Approximate values from a learned model for known or invented materials

When Ru1 Zn3 [Fm-3m] is calculated with ML-r2SCAN, the lowest plasmon is 14.7 eV.
When Ge6NiPdN2 [P4/mmm] is calculated with ML-r2SCAN, the lowest plasmon is 16.8 eV.
When Ca2 Mg5 Pd3 Sn1 Y1 [Cmcm] is calculated with ML-r2SCAN, the lowest plasmon is 11.2 eV.
When Ca3RhGa3 [I4/mmm] is calculated with ML-r2SCAN, the lowest plasmon is 12.3 eV.
We ran ML-r2SCAN on B1 La2 Pd6 [Cmmm] and found that its lowest plasmon is 10.3 eV.
When Nb1 Pd12 Sc3 [P4/mmm] is calculated with ML-r2SCAN, the lowest plasmon is 8.8 eV.
When La3Cu2In [P4/mmm] is calculated with ML-r2SCAN, the lowest plasmon is 11.4 eV.
We ran ML-r2SCAN on MgZn2 [P63/mmc] and found that its lowest plasmon is 12.2 eV.
We ran ML-r2SCAN on La4 Pt24 Y1 Zn3 [Pma2] and found that its lowest plasmon is 14.3 eV.
We ran ML-r2SCAN on RhCuAgZn2 [I-4m2] and found that its lowest plasmon is 11.9 eV.
We ran ML-r2SCAN on Ir2 Mg2 Pd1 Y3 Zn1 [Amm2] and found that its lowest plasmon is 13.1 eV.
When BaGa2Sn4 [P21/m] is calculated with ML-r2SCAN, the lowest plasmon is 12.1 eV.
We ran ML-r2SCAN on TiV2Y [P4mm] and found that its lowest plasmon is 12.0 eV.
When Ni1 Pt6 Zn5 [Immm] is calculated with ML-r2SCAN, the lowest plasmon is 18.0 eV.
When MnRh4Co [P4/mmm] is calculated with ML-r2SCAN, the lowest plasmon is 9.7 eV.
When Ru1 Sc1 Si2 [Pnma] is calculated with ML-r2SCAN, the lowest plasmon is 19.4 eV.
When Ga4 In1 Sn3 [Pmmm] is calculated with ML-r2SCAN, the lowest plasmon is 13.1 eV.
When As1 Au2 Pd8 [Cmm2] is calculated with ML-r2SCAN, the lowest plasmon is 19.9 eV.
We ran ML-r2SCAN on Al2 Ni1 Sc1 [P4/mmm] and found that its lowest plasmon is 15.5 eV.
When As1 Cu2 La1 Te1 [P4/nmm] is calculated with ML-r2SCAN, the lowest plasmon is 14.8 eV.
When Ti4Cu5 [I4/mmm] is calculated with ML-r2SCAN, the lowest plasmon is 14.2 eV.
We ran ML-r2SCAN on Sr2PtGaPd4 [Amm2] and found that its lowest plasmon is 9.2 eV.
When PbAlF6 [R-3m] is calculated with ML-r2SCAN, the lowest plasmon is 0.9 eV.
We ran ML-r2SCAN on Hf3 N4 Zr1 [Cmmm] and found that its lowest plasmon is 3.1 eV.